Within ML-r2SCAN+U, Ra3Mn3(MgF6)(PF4)2 [P321] is found to have a valence-band hole effective mass within the ab plane of 12.7 m0.
Ca4OF6 [P212121] was studied in ML-r²SCAN, where its birefringence δ equals 0.007.
Within ML-r2SCAN+rVV10, MnAg3Te2Se2 [I-42m] is found to have a C44 of 6.2 GPa.
Mn3RhIr12 [P4/mmm] was studied in ML-r²SCAN, where its maximum integrated spin magnetization within an atomic sphere equals 3.43 Bohr magnetons.